Estimates for ideal, clean interfaces

monoclinic LuNbO$_{4}$(110)/trigonal MgBe$_{2}$N$_{2}$(0001) interface by ML-r2SCAN+rVV10 -> work of separation 1 J/m²
CrB-type NiB(111)/cotunnite-type BaH$_{2}$(100) interface by ML-r2SCAN+rVV10 (remark: this method failed a lab check: work of separation) -> work of separation 1.71 J/m²
tetragonal NbP(101)/hexagonal Dy(0001) interface by ML-r2SCAN+rVV10 -> work of separation 3.89 J/m²
CsCl-type TiRe(111)/hexagonal Si$_{3}$N$_{4}$(10$\bar{1}$0) interface by ML-r2SCAN+rVV10 (remark: this method failed a lab check: work of separation) -> work of separation 3.51 J/m²
bct Pa(110)/hexagonal Ta$_{2}$GaC(0001) interface by ML-r2SCAN+rVV10 -> work of separation 4.64 J/m²
interface between K(110) and graphite-structured C(0001) by ML-r2SCAN+rVV10 (remark: this method failed its lab check) -> work of separation 0.49 J/m²
CsCl-type VTc(110)/hexagonal Nb$_{3}$Te$_{4}$(10$\bar{1}$0) interface by ML-r2SCAN+rVV10 -> work of separation 2.16 J/m²
I41md TaAs(103) on Pm-3m HfRu(100) by ML-r2SCAN+rVV10 -> work of separation 3.61 J/m²